Machine-learning estimates, not calculations

1. TbMg(111) [Pm-3m]/tungsten carbide (10-10) [P-6m2] interface: ML-r²SCAN+rVV10 work of separation 3.34 J/m²
2. iridium monosilicide (010) [Pnma]/zirconia(101) [P4_2/nmc] interface: ML-r²SCAN+rVV10 (remark: this method failed a lab check: work of separation) work of separation 1.93 J/m²
3. Ti2GaN(0001) [P6_3/mmc]/calcium dialuminate (100) [C2/c] interface: ML-r²SCAN+rVV10 (remark: this method failed a lab check: work of separation) work of separation 2.16 J/m²
4. P4/mmm FePt(001) on Pnma CaTiO3(010): ML-r²SCAN+rVV10 (remark: this method failed a lab check: work of separation) work of separation 2.91 J/m²
5. zinc fluoride (100) [P4_2/mnm]/antimony trisulfide (100) [Pnma] interface: ML-r²SCAN+rVV10 work of separation 0.32 J/m²
6. Ni5Ge3(100) [C2]/zinc silicon arsenide (110) [I-42d] interface: ML-r²SCAN+rVV10 (remark: this method failed a lab check: work of separation) work of separation 2.1 J/m²
7. silver(001)/aluminum fluoride (11−20) interface: ML-r²SCAN+rVV10 (remark: this method failed a lab check: a work of adhesion's change between two substrates) work of separation 0.31 J/m²
8. PrHg(110) [Pm-3m]/CaTi2O4(001) [Cmcm] interface: ML-r²SCAN+rVV10 work of separation 1.65 J/m²
9. P-3m1 Ta2C(0001) on P63/mmc Ti(0001): ML-r²SCAN+rVV10 work of separation 5.09 J/m²
10. Fd-3m ZrW2(110) on R-3c NdAlO3(11-20): ML-r²SCAN+rVV10 (remark: this method failed a lab check: work of separation) work of separation 2.62 J/m²
11. ScRh3(111) [Pm-3m]/rhenium(0001) [P6_3/mmc] interface: ML-r²SCAN+rVV10 work of separation 5.52 J/m²
12. lithium fluoride (100) [Fm-3m]/iron diphosphide (101) [Pnnm] interface: ML-r²SCAN+rVV10 work of separation 0.39 J/m²
13. P63/mmc Ti2AlN(0001) on Fm-3m SrSe(100): ML-r²SCAN+rVV10 (remark: this method failed a lab check: work of separation) work of separation 1.27 J/m²
14. niobium phosphide (103) [I4_1md]/cobalt disilicide (111) [Fm-3m] interface: ML-r²SCAN+rVV10 work of separation 2.26 J/m²
15. diyttrium carbide (0001) [R-3m]/alumina(0001) [R-3c] interface: ML-r²SCAN+rVV10 (remark: this method failed a lab check: work of separation) work of separation 1.87 J/m²
16. SrMg(100) [Pm-3m]/yttrium hexaboride (111) [Pm-3m] interface: ML-r²SCAN+rVV10 work of separation 1.25 J/m²